At the ML-DFT (r2SCAN) level, Co2FeTl [Cmcm] shows a rigidity modulus of 41.1 GPa.
According to ML-DFT (r2SCAN), La₃Zn₂Ga₁₂Cu₄ [#186] has a rigidity modulus of 46.8 GPa.
According to ML-DFT (r2SCAN), ErFe₂B₂C [#139] has a rigidity modulus of 85 GPa.
At the ML-r2SCAN+rVV10 level, AlRuO₄ [#147] shows a rigidity modulus of 131 GPa.
According to ML-r2SCAN+rVV10, Zn4(BH4)(BO3)2F [P21/c] has a rigidity modulus of 16.4 GPa.
At the ML-DFT (PBEsol) level, La₄In₆SiNi₃Ir [#63] shows a rigidity modulus of 36.0 GPa.
According to ML-DFT (r2SCAN), Ca₃InAs₃ [#62] has a rigidity modulus of 29.2 GPa.
According to ML-DFT (r2SCAN), VCr₂Mn [#71] has a rigidity modulus of 94 GPa.